Within ML-HSE06, an orthorhombic NdBO₃(1 0 0) slab (from the bulk band edges) (remark: 4f levels left out) is found to have a VBM depth below vacuum of 7.28 eV. Within ML-r2SCAN+U, a Cl6 K2 Ti1 Tl1(1 0 1) slab (P-1) (from the bulk band edges) is found to have a VBM depth below vacuum of 5.10 eV. Within ML-HSE06, a Lu2 Mg3 O6(1 1 0) slab (C2/c) (from the bulk band edges) is found to have a VBM depth below vacuum of 6.07 eV. Within ML-HSE06, the (001) surface of LiGaF4 (P21/c) (from the bulk band edges) is found to have a VBM depth below vacuum of 11.41 eV. The (001) surface of Sr3Fe4V6O24 (P-1) (from the bulk band edges) was studied in ML-r2SCAN+U, where its VBM depth below vacuum equals 7.08 eV. Within ML-HSE06, a B1 F5 Mn1(0 0 1) slab (C2/c) (from the bulk band edges) is found to have a VBM depth below vacuum of 8.61 eV. Within ML-r2SCAN, a Cr1 Ge1 O6 Sr1(11-20) slab (P312) (from the bulk band edges) is found to have a VBM depth below vacuum of 7.19 eV. an As1 Ba1 F1 Mn1(1 0 1) slab (P4/nmm) (from the bulk band edges) was studied in ML-HSE06, where its VBM depth below vacuum equals 3.97 eV. Within ML-r2SCAN+rVV10, a Ge9 Se5 Sn2(1 2 1) slab (Pnma) (from the bulk band edges) is found to have a VBM depth below vacuum of 4.83 eV. a Ca1 O6 Sb1 W1(0 0 1) slab (C2/c) (from the bulk band edges) was studied in ML-r2SCAN, where its VBM depth below vacuum equals 3.73 eV. The (011) surface of Bi(SeO3)Cl (P212121) (from the bulk band edges) was studied in ML-HSE06, where its VBM depth below vacuum equals 7.80 eV. Within ML-r2SCAN+U, a C₁₄H₁₂BrNO(1 0 1) slab (P2₁) (from the bulk band edges) is found to have a VBM depth below vacuum of 5.74 eV. Within ML-r2SCAN, an As8 B14 Ga1 N7(10-10) slab (P-62m) (from the bulk band edges) is found to have a VBM depth below vacuum of 5.03 eV. a Cr12 Gd7 O48 Y1(0 0 1) slab (P-42₁m) (from the bulk band edges) was studied in ML-r2SCAN, where its VBM depth below vacuum equals 8.70 eV. Within ML-r2SCAN, a Nb2 O9 Sr4(0001) slab (P6₃/m) (from the bulk band edges) is found to have a VBM depth below vacuum of 3.83 eV. a Cr1 Fe3 O16 V4(1 0 0) slab (C2) (from the bulk band edges) was studied in ML-r2SCAN, where its VBM depth below vacuum equals 7.78 eV. Within ML-r2SCAN, the (211) surface of ZnF2 (Pbcn) (from the bulk band edges) is found to have a VBM depth below vacuum of 8.92 eV. a F3 Pb1 Rb1(0 1 1) slab (Amm2) (from the bulk band edges) was studied in ML-r2SCAN, where its VBM depth below vacuum equals 5.44 eV. a F5 In1 Mg1(1 0 0) slab (C2/c) (from the bulk band edges) was studied in ML-r2SCAN+U, where its VBM depth below vacuum equals 10.07 eV. Within ML-HSE06, the (100) surface of GeIrO4 (P2/c) (from the bulk band edges) is found to have a VBM depth below vacuum of 7.37 eV. The (100) surface of Ca10Ag3Sn6P15 (P2221) (from the bulk band edges) was studied in ML-r2SCAN, where its VBM depth below vacuum equals 3.89 eV. The (100) surface of Cd3Y2Cu2GeO10 (C2/m) (from the bulk band edges) was studied in ML-HSE06, where its VBM depth below vacuum equals 6.36 eV. a Fe1 Nd1 S3(1 0 0) slab (Pnma) (from the bulk band edges) was studied in ML-r2SCAN+U (remark: 4f levels left out), where its VBM depth below vacuum equals 5.90 eV. a B2 O5 Sr2(0 1 1) slab (P2₁/c) (from the bulk band edges) was studied in ML-HSE06, where its VBM depth below vacuum equals 6.01 eV. an As1 Cl1 O4 Te1(1 0 0) slab (C2/c) (from the bulk band edges) was studied in ML-r2SCAN, where its VBM depth below vacuum equals 7.93 eV. Within ML-r2SCAN, a H1 K1 Mo1 O4(1 1 0) slab (P4₃) (from the bulk band edges) is found to have a VBM depth below vacuum of 7.39 eV. a Ce2 Ra3 S8 Sr1(0 0 1) slab (Pbam) (from the bulk band edges) was studied in ML-r2SCAN+rVV10, where its VBM depth below vacuum equals 4.48 eV. Within ML-r2SCAN+rVV10, a Cd1 Hg2 In3 S3 Sb3(1 0 -3) slab (P2₁/c) (from the bulk band edges) is found to have a VBM depth below vacuum of 4.86 eV. a Ca1 O8 Pb2 Sr5(1 1 0) slab (I-42m) (from the bulk band edges) was studied in ML-HSE06, where its VBM depth below vacuum equals 3.81 eV. a Cd5 O1 S4(1 1 6) slab (P-4m2) (from the bulk band edges) was studied in ML-r2SCAN, where its VBM depth below vacuum equals 6.20 eV. a Ca1 Cu2 O4(0 0 1) slab (I4₁/amd) (from the bulk band edges) was studied in ML-HSE06, where its VBM depth below vacuum equals 7.20 eV. a C₁₆H₁₂CaCl₂O₄(0 1 0) slab (P-1) (from the bulk band edges) was studied in ML-HSE06, where its VBM depth below vacuum equals 6.18 eV.